Surrogate-model predictions

{"compound": "P4/mmm BaNb4O6 (001)/P63/mmc BN (0001) interface", "method": "surrogate r²SCAN+rVV10", "remark": "this method failed a lab check: work of separation", "ideal work of separation [J/m^2]": 0.57}
{"compound": "P6/mmm YSi2(10-11) on Pnma Sr2Sn(001)", "method": "surrogate r²SCAN+rVV10", "remark": "this method failed a lab check: work of separation", "ideal work of separation [J/m^2]": 1.06}
{"compound": "Fd-3m ZrMo2 (110)/Fm-3m ZrN (100) interface", "method": "surrogate r²SCAN+rVV10", "ideal work of separation [J/m^2]": 2.91}
{"compound": "F-43m HoAuSn (110)/P-31m CdAs2O6 (10-10) interface", "method": "surrogate r²SCAN+rVV10", "ideal work of separation [J/m^2]": 3.01}